Values estimated by a neural network for possibly hypothetical materials.

[ML-r2SCAN with HSE06 band edges] Au2Bi contact on ZnO(10-10) (remark: this method failed a lab check): Φ_Bn = 0.05 eV
[ML-DFT-r2SCAN] Ge2 S3 Se3 Sn1 Zr1 (space group P-1) (remark: without LO-TO splitting): top zone-centre optical mode = 346 cm⁻¹
[ML-r2SCAN+rVV10] Ag2 Ba1 (space group Fd-3m): rigidity modulus = 15.2 GPa
[ML-DFT-r2SCAN] bcc V, dilute Al impurity: E_sol relative to the pure solute element = -0.75 eV